| crystal | space group | case | theory | remark | result |
|---|---|---|---|---|---|
| CaCuGeSi | Cmcm | - | ML-r2SCAN | - | ħω_p 4.7 eV |
| Li4TaNb3O12 | R3 | Cr on Ta's site | ML-DD-RSH-CAM | further charges may be stable | (+/0) thermodynamic transition level above the valence band edge 1.6 eV |
| CrS2 bilayer | - | - | ML-r2SCAN+rVV10 | this method failed a lab check | work of adhesion (Wad) 0.39 J/m² |
| Ca6Sn8Hg2MoO27 | P63mc | - | ML-r2SCANh | without LO-TO splitting | top zone-centre optical mode 745 1/cm |
| Ba2AcO3 | Immm | (105) surface plane | ML-r2SCAN | - | E_surf 0.5 J/m² |
| Hf2InN | P63/mmc | - | ML-r2SCAN+rVV10 | - | modulus of rigidity 101 GPa |
| ordered LaBi3Se1.5S4.5 | P-1 | - | ML-r2SCAN | - | direction-averaged phonon thermal conductivity of the isotopically pure crystal at 300 K from the Boltzmann transport equation with r2SCAN 1.0 W/(m K) |
| interface between Si0.9Ga0.1O1.42N0.35 and germanium | - | - | ML-r2SCAN with hybrid band edges | a learned potential made the glass; this method failed a lab check | electron barrier height 3.7 eV |
| Ba3W2O9 | C2/c | - | ML-HSE06 | without LO-TO splitting | top zone-centre optical mode 902 1/cm |
| Ni2CuP2 | Cmcm | - | ML-r2SCAN | - | modulus of rigidity 57 GPa |
| MgCoAg2Sn | P63mc | - | ML-r2SCAN | - | intrinsic resistivity at 300 K 21 μΩ cm |
| Zr4ScCu | P4/mcc | (100) surface plane | ML-r2SCAN | - | work function Φ 3.4 eV |
| Be4Zn4CdCoS10 | Cc | - | ML-r2SCAN | - | clamped-ion permittivity ε∞ computed with the r2SCAN functional 5.5 |
| cubic SrPd2(110)/cubic strontium titanate (110) interface | - | - | ML-r2SCAN+rVV10 with HSE06 band edges | this method failed a lab check | barrier height ΦBn 0.2 eV |
| AlSi4C4N | Cmc21 | (001) surface plane, from the bulk band edges | ML-r2SCAN | - | VBM depth below vacuum 5.7 eV |
| PdAu2Sn3 | C2/m | (201) surface plane | ML-RPBE | - | E_ads(H) from RPBE 0.3 eV |